Predictions of a model fitted to DFT for materials that may not exist

Task: estimate the ML-r²SCAN result for the NbB/CdS(0001) interface.
Answer: interfacial energy γ 0.9 J m⁻²

Q: What does ML-r²SCAN give for the Mg$_2$Er/AlSb(001) interface?
A: The interfacial energy γ is -0.4 J m⁻².

Task: estimate the ML-r²SCAN result for the TaSi$_2$/SiGe(110) interface.
Answer: interfacial energy γ 1.6 J m⁻²

Q: What does ML-r²SCAN give for Zr3Ga2 on AlN(0001)?
A: The interfacial energy γ is 1.8 J m⁻².

Task: estimate the ML-r²SCAN result for the PtSi/AlN(0001) interface.
Answer: interfacial energy γ 1.6 J m⁻²

Task: estimate the ML-r²SCAN result for NbCrN on SiGe(001).
Answer: interfacial energy γ 0.7 J m⁻²

Task: estimate the ML-r²SCAN result for the NbAl$_3$/GaP(110) interface.
Answer: interfacial energy γ 1.2 J m⁻²

Q: What does ML-r²SCAN give for the YRh/ZnS(110) interface?
A: The interfacial energy γ is -0.9 J m⁻².

Q: What does ML-r²SCAN give for the Na/c-BN(001) interface?
A: The interfacial energy γ is 4.2 J m⁻².

Task: estimate the ML-r²SCAN result for the TaNi$_2$/AlGaAs$_2$(001) interface.
Answer: interfacial energy γ 1.1 J m⁻²

Task: estimate the ML-r²SCAN result for Ni2Ge on Si(001).
Answer: interfacial energy γ 0.4 J m⁻²

Q: What does ML-r²SCAN give for the YSi/BAs(001) interface?
A: The interfacial energy γ is 0.0 J m⁻².

Q: What does ML-r²SCAN give for the ErZn$_{12}$/Si(100) interface?
A: The interfacial energy γ is 1.0 J m⁻².

Task: estimate the ML-r²SCAN result for the YSb/ZnO(0001) interface.
Answer: interfacial energy γ -2.4 J m⁻²

Q: What does ML-r²SCAN give for the Tb/AlGaAs$_2$(110) interface?
A: The interfacial energy γ is -2.9 J m⁻².

Task: estimate the ML-r²SCAN result for the Pt$_3$Pb/ZnO(000$\bar{1}$) interface.
Answer: interfacial energy γ 0.8 J m⁻²

Q: What does ML-r²SCAN give for the ScGa/InAlAs$_2$(001) interface?
A: The interfacial energy γ is -0.5 J m⁻².

Task: estimate the ML-r²SCAN result for the NiGa/BAs(110) interface.
Answer: interfacial energy γ 1.3 J m⁻²

Task: estimate the ML-r²SCAN result for the NbGa$_3$/Ge(100) interface.
Answer: interfacial energy γ 1.1 J m⁻²

Task: estimate the ML-r²SCAN result for the Rh$_2$Ge/F-terminated diamond(100) interface.
Answer: interfacial energy γ -2.6 J m⁻²

Q: What does ML-r²SCAN give for the Sc$_5$Sn$_3$/O-terminated diamond(111) interface?
A: The interfacial energy γ is -6.3 J m⁻².

Task: estimate the ML-r²SCAN result for Cu3Se2 on Ga2AsP(001).
Answer: interfacial energy γ 0.4 J m⁻²

Task: estimate the ML-r²SCAN result for the MgAg/diamond(111) interface.
Answer: interfacial energy γ 3.5 J m⁻²

Q: What does ML-r²SCAN give for Eu on GaN(10-10)?
A: The interfacial energy γ is -0.3 J m⁻².